Surrogate-model predictions

| compound | symmetry | case | theory | result |
|---|---|---|---|---|
| InGaZnO4 | P2/m | K on In's site next to Mg on Ga's site, an ordered alloy | ML-predicted HSE | association energy (K_In^× + Mg_Ga′ -> (K_In–Mg_Ga)′, energy cost of separating the pair) 0.21 eV |
| tetragonal SrTiO3 | I4/mcm | N-for-O substitution adjacent to H in an interstitial position | surrogate HSE | association energy (N_O^••••••• + H_i^• -> (N_O–H_i)^••••••••, energy cost of separating the pair) 0.01 eV |